A fitted model's guesses

ML-r2SCAN gives TlRa2LaCu2O7 (Pmm2) an estimated bandgap energy of 0.28 eV. ML-r2SCAN+rVV10 predicts that Ba3UPbSe3S3 (R-3c) has an estimated bandgap energy of 0.80 eV. ML-r2SCAN gives Ti7Ge (P-6m2) an estimated bandgap energy of 0.00 eV. ML-r2SCAN gives TaReSi4 (P4/mmm) an estimated bandgap energy of 0.00 eV. ML-PBEsol predicts that Hf10Zn5S2N3 (C2/m) has an estimated bandgap energy of 0.00 eV. ML-r2SCAN predicts that TaNi15Sb4 (P4/mmm) has an estimated bandgap energy of 0.00 eV. ML-r2SCAN predicts that Na4Hf2HgSe5O2 (C2/m) has an estimated bandgap energy of 1.63 eV. ML-r2SCAN+rVV10 predicts that EuBr2Cl (C2/m) has an estimated bandgap energy of 0.07 eV. ML-r2SCAN+rVV10 predicts that La6Ta3Se2S (R3m) has an estimated bandgap energy of 0.00 eV. ML-r2SCAN predicts that Mn3Co (Pmm2) has an estimated bandgap energy of 0.00 eV. ML-r2SCAN gives Ir2ZnSn2 (F-43m) an estimated bandgap energy of 0.00 eV. ML-r2SCAN predicts that Rb2K2ZrPo4 (C2/c) has an estimated bandgap energy of 1.99 eV. ML-r2SCAN predicts that Ca3Ga3Zn (C2/m) has an estimated bandgap energy of 0.00 eV. ML-r2SCAN+D4 gives Ba3SrGa2Sb2O12 (P42/mmc) an estimated bandgap energy of 1.51 eV. ML-r2SCAN+U predicts that Co2Ni5HgO8 (R3m) has an estimated bandgap energy of 0.83 eV. ML-r2SCAN predicts that Ti6VCu5 (P321) has an estimated bandgap energy of 0.00 eV.